Estimated by a model fitted to DFT

| Formula | Functional | Remark | W_sep [J/m^2] |
|---|---|---|---|
| Cr(100) (Im-3m)/K(110) (Im-3m) | ML-r2SCAN+rVV10 | - | 0.71 |
| WTe₂(001) (Pmn2₁)/BaZrO₃(110) (Pm-3m) | ML-r2SCAN+rVV10 | this method failed a lab check: work of separation | 0.31 |
| Co(110) (Fm-3m)/Pt(110) (Fm-3m) | ML-r2SCAN+rVV10 | - | 4.41 |
| NbSe₃(10-1) (P2₁/m)/PtCoO₂(01-12) (R-3m) | ML-r2SCAN+rVV10 | - | 0.63 |
| Nb₅Se₄(110) (I4/m)/LaCd(100) (Pm-3m) | ML-r2SCAN+rVV10 | - | 1.77 |
| Ccce AuSn4(010) on R-3m NaLuS2(0001) | ML-r2SCAN+rVV10 | this method failed a lab check: work of separation | 0.4 |
| Pnma NaMgF3(010) on I-42d ZnGeP2(100) | ML-r2SCAN+rVV10 | - | 0.59 |
| PtGe(001) (Pnma)/Ti₃Al(10-10) (P6₃/mmc) | ML-r2SCAN+rVV10 | - | 3.43 |
| Ca₃VN₃(010) (Cmcm)/TeO₃(0001) (R-3c) | ML-r2SCAN+rVV10 | - | 3.78 |
| Ti₂N(110) (P4₂/mnm)/KAuO₂(011) (Pmmm) | ML-r2SCAN+rVV10 | this method failed a lab check: work of separation | 6.84 |
| Cu(111) (Fm-3m)/Sr₄P₂O(110) (I4/mmm) | ML-r2SCAN+rVV10 | this method failed a lab check: work of separation | 0.88 |
| ScB₂(11-20) (P6/mmm)/SiO₂(10-10) (P3₂21) | ML-r2SCAN+rVV10 | this method failed a lab check: work of separation | 3.33 |
| Fm-3m LaMg3(110) on P63/mmc Ti2AlC(0001) | ML-r2SCAN+rVV10 | - | 2.68 |
| TbZn(110) (Pm-3m)/RbTmO₂(10-14) (R-3m) | ML-r2SCAN+rVV10 | this method failed a lab check: work of separation | 1.44 |
| InP(111)B (F-43m)/SrCaGe(001) (Pnma) | ML-r2SCAN+rVV10 | - | 1.58 |
| Zr₂Si(211) (I4/mcm)/Pd(111) (Fm-3m) | ML-r2SCAN+rVV10 | - | 4.63 |
| Y(0001)/Mo-ended Mo₃Si(110) (A15 structure) stack | ML-r2SCAN+rVV10 | this method has passed no lab check, and failed one on pairs that react | 3.48 |
| RbN₃(101) (I4/mcm)/CaSc₂O₄(001) (Pnma) | ML-r2SCAN+rVV10 | - | 0.83 |
| PtAl(111) (P2₁3)/Ca₃GeO(011) (Imma) | ML-r2SCAN+rVV10 | this method failed a lab check: work of separation | 2.86 |
| Nb₅Se₄(110) (I4/m)/TaIr₃(100) (Pm-3m) | ML-r2SCAN+rVV10 | - | 2.69 |
| Li(110) on Y2SiO5(001) (X2 oxyorthosilicate structure) | ML-r2SCAN+rVV10 | this method failed a lab check: a work of adhesion's change between two substrates | 1.33 |
| I4/mmm TiGa3(112) on I4/mmm Rb2HgO2(110) | ML-r2SCAN+rVV10 | this method failed a lab check: work of separation | 1.14 |
| Fm-3m Co(100) on Fm-3m Mg2Sn(111) | ML-r2SCAN+rVV10 | this method failed a lab check: work of separation | 1.87 |
| Fm-3m ZrN(100) on P63/mmc Ti2GaN(10-11) | ML-r2SCAN+rVV10 | - | 1.84 |
| LuPd(110) (Pm-3m)/La₂O₃(0001) (P-3m1) | ML-r2SCAN+rVV10 | this method failed a lab check: work of separation | 1.73 |
| LaPd₃(100) (Pm-3m)/Pt₂Si(101) (I4/mmm) | ML-r2SCAN+rVV10 | - | 3.08 |
| ZrPtGe(001) (Pnma)/ZnF₂(110) (P4₂/mnm) | ML-r2SCAN+rVV10 | this method failed a lab check: work of separation | 1.37 |
| Ti₃AlC₂(0001) (P6₃/mmc)/HfW₂(111) (Fd-3m) | ML-r2SCAN+rVV10 | - | 5.63 |
| InTaO₄(010) (P2/c)/BaTe₃(001) (P-42₁m) | ML-r2SCAN+rVV10 | - | 0.39 |
| Ni₃Si(110) (Pm-3m)/Au(100) (Fm-3m) | ML-r2SCAN+rVV10 | - | 3.24 |
| Ir(110) (Fm-3m)/Cu₃VSe₄(100) (P-43m) | ML-r2SCAN+rVV10 | this method failed a lab check: work of separation | 2.03 |
| LiPd(10-10) (P-6m2)/GeO₂(110) (P4₂/mnm) | ML-r2SCAN+rVV10 | this method failed a lab check: work of separation | 1.7 |